{"formula": "Mg2Zn3In", "sg": "Pmmn, No. 59", "case": "(021) surface plane", "xc": "ML-DFT-r2SCAN", "work function [eV]": 3.99}
{"formula": "ZrSb", "sg": "P63/mmc, No. 194", "case": "(10-12) surface plane", "xc": "ML-r²SCAN+rVV10", "work function [eV]": 3.85}
{"formula": "Ga2Mo4W9", "sg": "R-3", "case": "(01-12) surface", "xc": "ML-r²SCAN+rVV10", "work function [eV]": 4.51}
{"formula": "AgAu3", "sg": "Cmmm, No. 65", "case": "(111) surface plane", "xc": "ML-DFT-r2SCAN", "work function [eV]": 4.88}
{"formula": "Sc2CrC3", "sg": "Pbam, No. 55", "case": "(010) surface plane", "xc": "ML-DFT-r2SCAN", "work function [eV]": 3.48}
{"formula": "PrCCl", "sg": "C2/m, No. 12", "case": "(001) surface plane", "xc": "ML-DFT-r2SCAN", "work function [eV]": 4.20}
{"formula": "EuZnSi", "sg": "P63/mmc, No. 194", "case": "(10-10) surface plane", "xc": "ML-DFT-r2SCAN", "work function [eV]": 2.41}
{"formula": "SrAg2Al5", "sg": "Immm", "case": "(100) surface", "xc": "ML-DFT-r2SCAN", "work function [eV]": 4.05}